Approximate values: calculated results with some random noise added.

The approximate HSE06 hybrid DFT number for the metastable E$_{CBM}$ - E(+3/+2) of a fluorine–vacancy defect pair (FO–VO) in alpha-quartz GeO$_{2}$ (P3$_{1}$21, #152) (remark: F_O–v_O(+3) may not be converged) is 2.6 eV.
Checked the approximate HSE06 hybrid DFT metastable E$_{CBM}$ - E(0/−1) for a germanium–oxygen defect pair ($\mathrm{Ge_{Ga}}$–$\mathrm{O_{i}}$) in monoclinic Ga$_{2}$O$_{3}$ and got about 1.8 eV.
Next is a barium–scandium defect pair (BaHf–ScHf) in baddeleyite-type HfO$_{2}$, where approximate HSE06 hybrid DFT puts the metastable E$_{CBM}$ - E(−2/−3) at 3.47 eV.
For a carbon–fluorine defect pair ($\mathrm{C_{O}}$–$\mathrm{F_{i}}$) in baddeleyite (O$_{2}$Zr) (remark: C_O–F_i(-1) can rearrange into a lower defect; the host may rearrange around C_O–F_i(-1); C_O–F_i can rearrange into a lower defect), approximate HSE06 hybrid DFT gives the metastable E$_{CBM}$ - E(−1/−2) as about 0.43 eV.
In the approximate HSE06 hybrid DFT description of an aluminum–oxygen defect pair (AlSi–ON) in β-N$_{4}$Si$_{3}$ (P6$_{3}$/m, #176) (remark: the host may rearrange around Al_Si–O_N(-2)), the metastable E$_{CBM}$ - E(−1/−2) is 1.30 eV.
The approximate HSE06 hybrid DFT value of the metastable E$_{CBM}$ - E(+1/0) for N on O's site next to Si on La's site in hexagonal La2O3 (P-3m1) is about 3.44 eV.
